Calculated results with some random noise added

monoclinic HfO2, Mg on Hf's site next to Ti on Hf's site; approximate HSE06 (remark: Mg_Hf–Ti_Hf(-4) may not be converged); transition level above valence band (-3/-4): 5.63 eV